# Values estimated by a neural network for materials that may not exist

| Crystal | Symmetry | Functional | Free-carrier plasma frequency [eV] |
|---|---|---|---|
| CaScIn3Ge | P21/c, monoclinic | ML-DFT-r2SCAN | 3.44 |